Estimated by a model fitted to DFT

formula, symmetry, system, theory, remark, result
rutile titanium(IV) oxide, -, (In_Ti + In_Ti) complex, ML-HSE06, shallow levels aren't counted, transition level below conduction band (0/-2) 2.76 eV
monoclinic hafnium dioxide, -, (Ta_Hf + Ti_Hf) complex, estimated HSE06, shallow levels aren't counted, transition level below conduction band (+1/0) 2.21 eV
monoclinic HfZrO4 (hafnium zirconate), No. 7, "(P_O + Se_O) complex, compositionally ordered alloy", ML-predicted HSE06, shallow levels aren't counted, transition level below conduction band (+8/+7) 5.38 eV
α-gallium mononitride, -, (Mo_Ga + Zr_Ga) complex, surrogate HSE06, shallow levels aren't counted, transition level below conduction band (+2/+1) 1.18 eV